LiHCO3 [P-1] | ML-r2SCAN+rVV10 | K0 36 GPa
a-SiO2/a-HfO2 (oxide layer: 75% La + 25% Ga) | ML-r²SCAN (remark: a learned potential made the glass; this method failed a lab check; the HfO2 is largely crystalline) | threshold voltage shift -0.52 V
I4/mcm SrS2(112) on Pnma SrCaSi(001) | ML-r2SCAN+rVV10 (remark: this method failed a lab check) | work of separation (WoS) 1.5 J/m²
tetragonal Al10Ga4AgAuS [#123] | ML-r²SCAN | bare plasma frequency ωpl 5.5 eV
hexagonal La2AuPtSi4 [#183] | ML-r²SCAN | bare plasma frequency ωpl 3.4 eV
(110)-oriented tetragonal LiTb2Ir2 surface [#127] | ML-RPBE | N adsorption energy (RPBE) -0.7 eV
monoclinic Pd12Pt6Sn [#12] | ML-r²SCAN | E_f -0.1 eV per atom
Zr2Te bilayer | ML-r2SCAN+rVV10 (remark: this method failed a lab check) | reversible work of separation per unit interface area 0.48 J/m²
a-HfO2 with an AgCd overlayer, with 7 O/nm² at the interface | ML-r²SCAN (remark: a learned potential made the glass) | unrelaxed Wad 3.5 J/m²
Bi(0001) on FeB-type TiB(210) | ML-r2SCAN+rVV10 (remark: this method failed a lab check) | interfacial cleavage energy 1.4 J/m²
Hf3ZrO8 [I-42m], Y on Hf's site | ML-r2SCAN with HSE06 band edges (remark: further charges may be stable) | (0/-) defect level above the top of the valence band 0.9 eV
monoclinic Sc2Zr2C3 [#12] | ML-r²SCAN | K0 144 GPa
(11-21)-oriented hexagonal Ta5Cr6CoSi5 surface [#189] | ML-r²SCAN | γ_surf 2.6 J/m²
orthorhombic Sn3O2Br2 [#63], vacancy on the O sublattice | ML-DD-RSH-CAM (remark: further charges may be stable) | (+/0) defect level above the top of the valence band 1.2 eV
monoclinic Na3TlSiS5 [#4], vacancy on the Tl sublattice, in the growth regime where the defect forms most readily | ML-r2SCAN with HSE06 band edges (remark: further charges may be stable) | ΔHf (EF = E_VBM + Eg/2) 1.5 eV
tetragonal LiEu2FeSb2 [#136] | ML-r²SCAN (remark: without LO-TO splitting) | highest Γ-point phonon frequency 308 1/cm
a-(Al2O3)0.786(CaO)0.214 | ML-r²SCAN (remark: a learned potential made the glass) | static dielectric constant 9
rhombohedral Na2GaPuBr6 [#146] | ML-r2SCAN+rVV10 | CBM effective mass 34 m₀
orthorhombic Hf3O2S4 [#58] | ML-r²SCAN (remark: without LO-TO splitting) | highest Γ-point phonon frequency 637 1/cm
cubic Fr2NaGdF6 [#225] | ML-r2SCAN+rVV10 | hole effective mass mh* 11 m₀
trigonal PtIr2 [#164] | an ML model of the bands' velocities (r2SCAN, with PBEsol's spin-orbit correction) | plasma energy ħω_p (r2SCAN) 8.2 eV
tetragonal CuGa2PS2 [#119], interstitial H atom, in the growth regime where the defect forms most readily | ML-r2SCAN with HSE06 band edges (remark: further charges may be stable) | ΔHf (EF = E_VBM + Eg/2) 1.9 eV
hexagonal Cs6NaAl4SiH21 [#194] | ML-r²SCAN | hole effective mass mh* 4 m₀
half-Heusler YNiSb(110) grown on cubic TaN(100) | ML-r2SCAN+rVV10 (remark: this method failed a lab check) | work of separation (WoS) 1.9 J/m²
RhIn/Si(001) Schottky junction, with interfacial Sn | ML-r²SCAN | interface energy per unit area 0.2 J/m²
amorphous Zr0.8Si0.2O1.71N0.19 on 4H-SiC | ML-r2SCAN with hybrid band edges (remark: a learned potential made the glass; this method failed a lab check) | conduction band offset (insulator relative to the semiconductor) 0.5 eV
rhombohedral Ca2ZnUO6 [#166] | ML-r²SCAN | hole effective mass mh* 2.0 m₀
Ti6Sn2AuC4 [Cm] | ML-r²SCAN | predicted band gap 0.0 eV
Ni(001) on spinel-type MgAl2O4(001) | ML-r2SCAN+rVV10 with HSE06 band edges | n-type Schottky barrier height 3.2 eV
orthorhombic scandium arsenate [#30], O interstitial, in the growth regime where the defect forms most readily | ML-r2SCAN with HSE06 band edges (remark: further charges may be stable) | ΔHf (EF = E_VBM + Eg/2) 3.7 eV
Au(001) on spinel-type ZnAl2O4(001) | ML-r2SCAN+rVV10 with HSE06 band edges | n-type Schottky barrier height 3.0 eV
a-As47Sb26Se8S19 (at.%) | ML-r2SCAN with HSE06's shift (remark: a learned potential made the glass; this method failed a lab check) | predicted E_Tauc 0.8 eV